Estimated by a model fitted to DFT

BN (F-43m), Cl on N's site next to Cl on N's site by surrogate hybrid DFT (HSE06) (remark: shallow levels aren't counted) -> (2+/+) charge transition level above the VBM 4.78 eV
monoclinic HfO2 (P21/c), La on Hf's site next to interstitial Ni by ML-predicted hybrid DFT (HSE06) (remark: shallow levels aren't counted) -> (2-/3-) charge transition level below the CBM 0.07 eV
B1 magnesia, defect pair of a Nb atom occupying a Mg lattice site and a Zr atom occupying a Mg lattice site by ML-estimated hybrid DFT (HSE06) -> pair binding energy for neutral defects (> 0 is attractive) 0.8 eV
α-quartz SiO2 (P3221), F on O's site next to Si on O's site by ML-hybrid DFT (HSE06) -> pair binding energy for F_O[+] + Si_O[+] → (F_O-Si_O)[2+] (> 0 is attractive) 0.05 eV
alpha-aluminum oxide, defect pair of a Ca atom occupying an Al lattice site and a Hf atom occupying an Al lattice site by surrogate hybrid DFT (HSE06) (remark: shallow levels aren't counted) -> (0/-) charge transition level above the VBM 7.19 eV
monoclinic ZrO2 (P21/c), Ga on Zr's site next to Lu on Zr's site by ML-estimated hybrid DFT (HSE06) -> pair binding energy for EF at the CBM (> 0 is attractive) -0.02 eV
A-type lanthana, defect pair of a Ca atom occupying a La lattice site and a P atom occupying an O lattice site by estimated hybrid DFT (HSE06) -> pair binding energy for Ca_La[-] + P_O[-] → (Ca_La-P_O)[2-] (> 0 is attractive) 0.09 eV
hexagonal silicon carbide (SiC) (P6₃mc), interstitial Cr (Crᵢ) diffusion, 4H, +3 charge state by ML-DFT (r2SCAN) -> migration barrier 3.02 eV
2H-MoS2 (P63/mmc), Cl on S's site next to interstitial C by estimated hybrid DFT (HSE06) (remark: shallow levels aren't counted) -> (+/0) charge transition level above the VBM 0.67 eV
diamond cubic silicon, defect pair of a substitutional Au dopant and a substitutional Au dopant by ML-hybrid DFT (HSE06) -> pair binding energy for EF at midgap (> 0 is attractive) 1.57 eV
wurtzite aluminum nitride (P6₃mc), defect pair of a La atom occupying an Al lattice site and a Ta atom occupying an Al lattice site by surrogate hybrid DFT (HSE06) -> pair binding energy for La_Al[0] + Ta_Al[0] → (La_Al-Ta_Al)[0] (> 0 is attractive) 0.41 eV
beta-gallium(III) oxide, defect pair of a Mo atom occupying a Ga lattice site and a Sb atom occupying a Ga lattice site by surrogate hybrid DFT (HSE06) (remark: shallow levels aren't counted) -> (4+/3+) charge transition level above the VBM 1.37 eV
β-silicon nitride, defect pair of an Ag atom occupying a Si lattice site and a Se atom occupying a N lattice site by surrogate hybrid DFT (HSE06) -> pair binding energy for Ag_Si[2-] + Se_N[+] → (Ag_Si-Se_N)[-] (> 0 is attractive) 2.15 eV
rutile SnO2 (P42/mnm), As on O's site next to interstitial C by surrogate hybrid DFT (HSE06) -> pair binding energy for EF at the CBM (> 0 is attractive) 1.26 eV
wurtzite GaN (P63mc), Be on Ga's site next to Hf on Ga's site by ML-predicted hybrid DFT (HSE06) -> pair binding energy for Be_Ga[-] + Hf_Ga[+] → (Be_Ga-Hf_Ga)[0] (> 0 is attractive) 0.59 eV
CuAu-I ordered InGaAs₂ (P4̄m2), defect pair of a Re atom occupying an In lattice site and a Ga-site vacancy, modeled as an ordered alloy by ML-predicted hybrid DFT (HSE06) (remark: shallow levels aren't counted) -> (0/-) charge transition level above the VBM 0.13 eV
ceria (CeO2) (Fm-3m), Mg on Ce's site next to P on Ce's site by ML-estimated hybrid DFT (HSE06) (remark: shallow levels aren't counted) -> (2+/+) charge transition level above the VBM 0.7 eV
alpha-quartz germania (P3₁21), defect pair of a B atom occupying a Ge lattice site and a Zr atom occupying a Ge lattice site by surrogate hybrid DFT (HSE06) (remark: shallow levels aren't counted) -> (0/-) charge transition level above the VBM 1.83 eV
cubic calcium fluoride, defect pair of a Nb atom occupying a Ca lattice site and Cl in an interstitial position by ML-predicted hybrid DFT (HSE06) -> pair binding energy for Nb_Ca[-] + Clᵢ[-] → (Nb_Ca-Clᵢ)[2-] (> 0 is attractive) 0.34 eV
gallium antimonide-I, defect pair of a Mn atom occupying a Ga lattice site and vanadium in an interstitial position by surrogate hybrid DFT (HSE06) -> pair binding energy for Mn_Ga[-] + vanadiumᵢ[0] → (Mn_Ga-vanadiumᵢ)[-] (> 0 is attractive) 0.58 eV
monoclinic HZO (HfZrO₄) (Pc), defect pair of a Sr atom occupying a Zr lattice site and K in an interstitial position, modeled as an ordered alloy by estimated hybrid DFT (HSE06) -> pair binding energy for EF at midgap (> 0 is attractive) 0.53 eV
zinc-blende gallium(III) phosphide (F4̄3m), defect pair of a La atom occupying a Ga lattice site and F in an interstitial position by surrogate hybrid DFT (HSE06) -> pair binding energy for neutral defects (> 0 is attractive) 0.52 eV
diamond-cubic germanium, defect pair of a substitutional Fe dopant and H in an interstitial position by estimated hybrid DFT (HSE06) (remark: shallow levels aren't counted) -> (+/-) charge transition level above the VBM 0.41 eV
cubic indium(III) oxide (In₂O₃) (Ia3̄), interstitial C (Cᵢ) diffusion, bixbyite, +2 charge state by ML-predicted hybrid DFT (HSE06) -> migration barrier 1.69 eV